Surrogate-model predictions for materials that may not exist (not calculations):

With ML-r2SCAN, we obtain for LaPdGa (Pnma) a shear modulus of 21.3 GPa. Calculations on Mg3Al (I4/mmm) with ML-r2SCAN yield a shear modulus of 25.6 GPa. Calculations on ThNiSi (P63/mmc) with ML-r2SCAN yield a shear modulus of 43.0 GPa. With ML-r2SCAN, we obtain for BaNdAl3O7 (Cmm2) a shear modulus of 58 GPa. With ML-r2SCAN, we obtain for Tl8CaO5 (R-3m) a shear modulus of 11.0 GPa. With ML-r2SCAN, we obtain for MnCo2Pd3 (Cmmm) a shear modulus of 70 GPa. With ML-r2SCAN, we obtain for Pt5Ag (C2/m) a shear modulus of 62 GPa. With ML-r²SCAN+U, we obtain for Mo3O4(PO4)3 (P-1) a shear modulus of 34.2 GPa. With ML-r²SCAN+rVV10, we obtain for ZrNb5InSb (Pmm2) a shear modulus of 36.4 GPa. With ML-r2SCAN, we obtain for Ca3HfTi13N17 (R-3m) a shear modulus of 183 GPa. Calculations on Rb2Sb2Pb2S7O (P-1) with ML-r²SCAN+rVV10 yield a shear modulus of 9.7 GPa. Calculations on LiRu4RhMg2 (P-3m1) with ML-r2SCAN yield a shear modulus of 69 GPa. Calculations on C9H9Br2FeN2 (P-1) with ML-r²SCAN+rVV10 yield a shear modulus of 6.0 GPa. Calculations on V12Si3Mo2O33 (P1) with ML-r²SCAN+U yield a shear modulus of 77 GPa. Calculations on Co5InAl4 (P4/mmm) with ML-r2SCAN yield a shear modulus of 112 GPa. With ML-r2SCAN, we obtain for MgAcB2 (Fm-3m) a shear modulus of 41.1 GPa. With ML-r2SCAN, we obtain for Ta3CoCu2B9W6 (Pnma) a shear modulus of 201 GPa. Calculations on Ga5Br7 (Pc) with ML-r2SCAN yield a shear modulus of 5.3 GPa. With ML-r²SCAN+rVV10, we obtain for SrBeTe2 (I-42d) a shear modulus of 15.5 GPa. Calculations on Au5Zn3 (Cmmm) with ML-r2SCAN yield a shear modulus of 21.9 GPa. With ML-r²SCAN+rVV10, we obtain for LaPtSbO6 (C2/m) a shear modulus of 54 GPa. With ML-r²SCAN+rVV10, we obtain for RbYTe2 (P63/mmc) a shear modulus of 19.1 GPa. With ML-r2SCAN, we obtain for Hg2Cd3In (Pmma) a shear modulus of 8.2 GPa. With ML-r²SCAN+rVV10, we obtain for GaRhO2(OH)2 (Cm) a shear modulus of 58 GPa.